## C5H5Hg2CuNO (P21/c)
ML-r2SCAN+rVV10 results
predicted hydrostatic deformation potential of the gap (dE_g/dlnV): 0.7 eV

## ordered Ba0.5Ca0.5La2OsO6 (P-4)
ML-DFT (r2SCAN) results
predicted hydrostatic deformation potential of the gap (dE_g/dlnV): 0.5 eV

## Y2MnSrO6 (R3)
ML-r2SCAN+U results
predicted hydrostatic deformation potential of the gap (dE_g/dlnV): -5.1 eV

## Mn3OF5 (Pmn21)
ML-r2SCAN+U results
predicted hydrostatic deformation potential of the gap (dE_g/dlnV): 1.7 eV

## Li2NbF6 (P-31m)
ML-DFT (r2SCAN) results
predicted hydrostatic deformation potential of the gap (dE_g/dlnV): 0.3 eV

## Co(OH4N2S)2(SON)2 (P-1)
ML-r2SCAN+rVV10 results
predicted hydrostatic deformation potential of the gap (dE_g/dlnV): 0.8 eV

## LiGa5Se8 (P-42m)
ML-r2SCAN+rVV10 results
predicted hydrostatic deformation potential of the gap (dE_g/dlnV): -2.5 eV

## PbMo4Se8 (R3m)
ML-DFT (r2SCAN) results
predicted hydrostatic deformation potential of the gap (dE_g/dlnV): 0.7 eV

## SrV2SiO8 (C2/m)
ML-DFT (r2SCAN) results
predicted hydrostatic deformation potential of the gap (dE_g/dlnV): -1.1 eV

## LiInP2Se6 (P-31c)
ML-r2SCAN+rVV10 results
predicted hydrostatic deformation potential of the gap (dE_g/dlnV): 0.1 eV

## SrSeO4 (P21/c)
ML-DFT (r2SCAN) results
predicted hydrostatic deformation potential of the gap (dE_g/dlnV): -2.7 eV

## C34H20CaO8 (P-1)
ML-r2SCAN+rVV10 results
predicted hydrostatic deformation potential of the gap (dE_g/dlnV): 1.2 eV

## Cu2InPN4 (Pmn21)
ML-DFT (r2SCAN) results
predicted hydrostatic deformation potential of the gap (dE_g/dlnV): -3.9 eV

## Ba2(BO3)F (Pnma)
ML-DFT (r2SCAN) results
predicted hydrostatic deformation potential of the gap (dE_g/dlnV): -3.4 eV

## Ni2PtO4 (Fd-3m)
ML-r2SCAN+U results
predicted hydrostatic deformation potential of the gap (dE_g/dlnV): -1.3 eV

## Li4SiS4 (C2)
ML-DFT (r2SCAN) results
predicted hydrostatic deformation potential of the gap (dE_g/dlnV): 1.4 eV

## AlSbSe3 (C2/m)
ML-r2SCAN+rVV10 results
predicted hydrostatic deformation potential of the gap (dE_g/dlnV): 1.2 eV

## AgSbF6 (P-1)
ML-DFT (r2SCAN) results
predicted hydrostatic deformation potential of the gap (dE_g/dlnV): 1.8 eV

## GdMnTeO6 (C2)
ML-r2SCAN+U results
predicted hydrostatic deformation potential of the gap (dE_g/dlnV): 0.3 eV

## Sr2FePO6 (Fm-3m)
ML-DFT (r2SCAN) results
predicted hydrostatic deformation potential of the gap (dE_g/dlnV): -2.6 eV

## Na6MgS4 (P63mc)
ML-DFT (r2SCAN) results
predicted hydrostatic deformation potential of the gap (dE_g/dlnV): -2.8 eV

## SrNb2O3(PO4)2 (P1)
ML-DFT (r2SCAN) results
predicted hydrostatic deformation potential of the gap (dE_g/dlnV): -1.7 eV

## SmCrPWO9 (P-3m1)
ML-r2SCAN+U results
remark: 4f levels left out
predicted hydrostatic deformation potential of the gap (dE_g/dlnV): -0.3 eV

## CuAuCrO5 (C2/m)
ML-r2SCAN+U results
predicted hydrostatic deformation potential of the gap (dE_g/dlnV): 0.7 eV